# A fitted model's guesses (not calculations)

| formula | space group | system | functional | remark | result |
|---|---|---|---|---|---|
| triclinic Nb4O2VZn | P1, triclinic | - | ML-r2SCAN | - | elastic stiffness C44 85.1 GPa |
| YGa2 on CdSe(0001) | - | - | ML-r2SCAN with HSE06 band edges | this method failed a lab check | hole injection barrier 1.99 eV |
| Mg4Ru2O9 | P-3c1 | - | ML-r2SCAN | - | elastic stiffness C33 280 GPa |
| RbLiAl4Sb2Te4 | I-4m2 | - | ML-HSE06 | - | estimated SOC-corrected band gap 1.59 eV |
| rhombohedral GeS2Sn | R3m, rhombohedral | - | ML-r2SCAN+rVV10 | - | lattice vibrational free energy at 50 K 27.9 meV per atom |
| tetragonal Cu5PS4Te2 | I4/mmm, tetragonal | - | ML-r2SCAN | - | reflectivity at the dip 29.4 % |
| orthorhombic HfS3Sn | Pnma, orthorhombic | vanadium replacing Hf | ML-r2SCAN+rVV10 with HSE06 band edges | further charges may be stable | (0/-) charge transition level below the CBM 1.34 eV |
| rhombohedral Ge2Sn3 | R-3m, rhombohedral | - | ML-r2SCAN | - | interband ε_2 at 1.5 eV 44.0 |